Surrogate-model predictions

ML-r2SCAN+rVV10 gives Pna21 CdP2(100) on I-42m Cu2ZnGeS4(110) a separation work of 0.72 J/m^2.

ML-r2SCAN+rVV10 predicts that Rh(111)/NaCl(110) (remark: this method failed a lab check: a work of adhesion's change between two substrates) has an ideal work of separation (W_sep) of 0.61 J/m^2.

ML-r2SCAN+rVV10 predicts that Pm-3m MgAu(110) on P63/mmc Mg(0001) has a separation work of 1.63 J/m^2.

ML-r2SCAN+rVV10 gives P6_3/m Nb3Se4(10-10) on top of Pnma Pd3B(110) a separation work of 1.73 J/m^2.

ML-r2SCAN+rVV10 gives P6_222 NbSi2(0001) on top of P6_3/mmc Be(0001) a separation work of 2.95 J/m^2.

ML-r2SCAN+rVV10 predicts that Fm-3m Co(110) on top of I4_1/a CaWO4(112) (remark: this method failed a lab check: work of separation) has a separation work of 0.99 J/m^2.

ML-r2SCAN+rVV10 gives Pd(111) on Ga2O3(0001) (corundum structure) (remark: this method failed a lab check: a work of adhesion's change between two substrates) an ideal work of separation (W_sep) of 1.45 J/m^2.

ML-r2SCAN+rVV10 predicts that Pnma HfSi(110) on top of I4/mmm Ba4As2O(001) (remark: this method failed a lab check: work of separation) has a separation work of 1.32 J/m^2.

ML-r2SCAN+rVV10 gives F-43m GaN(100) on top of P-3m1 HfS2(0001) a separation work of 0.62 J/m^2.

ML-r2SCAN+rVV10 gives P-3m1 Ta2C(01-11) on top of Fm-3m SrO(100) (remark: this method failed a lab check: work of separation) a separation work of 0.96 J/m^2.

ML-r2SCAN+rVV10 gives Zr(0001) on BaO-ended BaSnO3(001) (cubic perovskite structure) (remark: this method failed a lab check: a work of adhesion's change between two substrates) an ideal work of separation (W_sep) of 1.56 J/m^2.

ML-r2SCAN+rVV10 gives R-3c Ni3C(10-14) on top of P6_3/mmc AuSn(10-11) a separation work of 3.25 J/m^2.